Machine-learning estimates

CaMg17Ni7Au12 in P4/mmm
functional: ML-r2SCAN meta-GGA
bulk modulus B0: 89 GPa

ZnAgGa in Imm2
functional: ML-r2SCAN meta-GGA
bulk modulus B0: 85 GPa

rhombohedral GaCu4Sn3Ru6Rh2 in R3m, rhombohedral
functional: ML-r2SCAN meta-GGA
bulk modulus B0: 212 GPa

Zr6Te7 in I-4
functional: ML-r2SCAN meta-GGA
bulk modulus B0: 75 GPa